Machine-learning estimates, not calculations

crystal  space group  system  theory  remark  result
sapphire (Al2O3)  -  interstitial Mn beside a F interstitial  ML-predicted HSE06  -  fixed-charge binding energy for F_i(-1) + Mn_i(0) → F_i–Mn_i(-1) 0.39 eV
crystalline InGaZnO4, with Ga and Zn ordered in rows  -  Ti_Ga-O_i pair  ML-predicted HSE06  -  charge-neutral pair binding energy 0.61 eV
zinc-blende GaAs  F-43m  Li at a site normally held by Ga adjacent to the Cu_Ga substitutional defect  ML-estimated HSE06  shallow levels aren't counted  transition level above valence band (-1/-2) 0.38 eV
2H-WSe2  P63/mmc  interstitial H next to interstitial Li  surrogate HSE06  -  stabilization energy of the pair in H_i(0) + Li_i(+1) + e⁻ → H_i–Li_i(0) 0.28 eV
β-SiC  -  nearest-neighbor pair of titanium in place of one silicon atom and an iodine atom occupying a carbon site  ML-predicted HSE06  shallow levels aren't counted  +2/+1 level, VBM-referenced 1.65 eV
baddeleyite-type HfO2  -  Ag on the Hf sublattice directly beside Li occupying one Hf site  estimated HSE06  -  binding energy for Ag_Hf(0) + Li_Hf(0) → Ag_Hf–Li_Hf(0) 1.16 eV
zircon (ZrSiO4)  -  I_O-Ta_Si complex  ML-estimated HSE06  -  binding energy when E_F lies at mid-gap 0.08 eV
wurtzite GaN  P63mc  As on Ga's site next to As on Ga's site  ML-HSE06  -  binding energy (positive if they attract) (As_Ga(+2) + As_Ga(+2) → As_Ga–As_Ga(+4)) -1.78 eV
β-Ga2O3  C2/m  substitutional Hf on the Ga sublattice paired with interstitial Be  ML-estimated HSE06  -  E_B (neutral) 0.16 eV
wurtzite ZnO  P63mc  nearest-neighbour configuration of As occupying one O site and the Co_i defect  ML-predicted HSE06  shallow levels aren't counted  +1/0 charge-state transition energy above the VBM 1.87 eV
rutile GeO2  P42/mnm  C on the O sublattice as a nearest neighbour of one Lu atom in place of a host Ge atom  surrogate HSE06  -  binding energy (positive if they attract) (C_O(-1) + Lu_Ge(-1) → C_O–Lu_Ge(-2)) -0.97 eV
h-BN  P63/mmc  Re occupying one B site as a nearest neighbour of Sr substituting for B  surrogate HSE06  -  fixed-charge binding energy (q = 0) 1.78 eV
cubic Y2O3  -  Ta at a site normally held by Y directly beside Al occupying one Y site  surrogate HSE06  -  complex binding energy, Al_Y(-1) + Ta_Y(0) → Al_Y–Ta_Y(-1) 0.5 eV
zinc-blende ZnTe  -  interstitially diffusing C in the 0 charge state  estimated r2SCAN  -  migration barrier 0.65 eV
zinc-blende BAs  -  +2 state of C in interstitial configuration  ML-predicted r2SCAN  -  energy barrier for diffusion (excluding formation) 1.21 eV
α-quartz SiO2  -  one S atom in place of a host O atom directly beside an interstitial Be atom  ML-predicted HSE06  -  binding energy with pair and constituents neutral 0.35 eV
YF3  Pnma  interstitially diffusing Ta [+5], orthorhombic  ML-predicted r2SCAN  -  migration barrier 2.6 eV
silicon  -  H at a site normally held by Si and a single Cu interstitial on neighbouring sites  ML-HSE06  shallow levels aren't counted  energy of the 0/-1 transition above the valence band top 0.78 eV
germanium  -  Sn on interstitial sites [+1]  surrogate r2SCAN  -  energy barrier for diffusion (excluding formation) 1.05 eV
bixbyite In2O3  -  interstitial H atom next to the Cu_i defect  ML-predicted HSE06  -  energy gain upon Cu_i(+1) + H_i(+1) → Cu_i–H_i(+2) -0.11 eV
zinc-blende ZnSe  -  F on Se's site next to interstitial H  ML-HSE06  -  stabilization energy of the pair in F_Se(+1) + H_i(+1) → F_Se–H_i(+2) 0.35 eV
monoclinic ZrO2  -  Fe_Zr substitutional defect adjacent to Sc substituting for Zr  surrogate HSE06  -  E_B (neutral) 0.65 eV
MgO  Fm-3m  -1 state of vacancy-assisted La on Mg sites (with V_Mg), rock-salt  estimated HSE06  -  long-range migration barrier 3.08 eV
HfZrO4  Pc  Sc in place of one Hf atom next to a vacancy on the Zr site, an ordered alloy  ML-HSE06  -  binding energy (positive if they attract) (Fermi level at the host's own trapped hole's level) 0.59 eV
beta-Si3N4  P63/m  one Ag atom in place of a host Si atom and one Sb atom in place of a host Si atom side by side  estimated HSE06  shallow levels aren't counted  thermodynamic charge transition level (0/-1) from the valence band 1.69 eV
cubic diamond (C)  -  interstitial vanadium atom complexed with substitutional N  ML-predicted HSE06  -  binding energy (positive if they attract) (Fermi level at mid-gap) 2.26 eV
wurtzite AlN  -  In on Al's site next to interstitial Li  ML-predicted HSE06  -  energy gain upon In_Al(0) + Li_i(-1) → In_Al–Li_i(-1) 0.81 eV
hexagonal La2O3  -  P_La-Sn_La complex  ML-predicted HSE06  -  fixed-charge binding energy for P_La(0) + Sn_La(-1) → P_La–Sn_La(-1) 0.75 eV
hafnon, HfSiO4  -  Cl substituting O and migrating via a O vacancy [-1]  estimated r2SCAN  -  kinetic barrier to long-range diffusion 4.45 eV
2H-MoS2  P63/mmc  substitutional Zr on the Mo sublattice paired with the S vacancy  ML-HSE06  -  binding energy (positive if they attract) (Zr_Mo(-2) + v_S(0) + 2 h⁺ → Zr_Mo–v_S(0)) 0.52 eV
zinc-blende GaP  -  Sr on Ga's site next to interstitial O  ML-predicted HSE06  shallow levels aren't counted  thermodynamic charge transition level (0/-1) from the valence band 0.38 eV
zinc-blende InP  F-43m  Fe_i interstitial beside a F interstitial  ML-HSE06  -  binding energy of the complex formed via F_i(-1) + Fe_i(0) → F_i–Fe_i(-1) 0.33 eV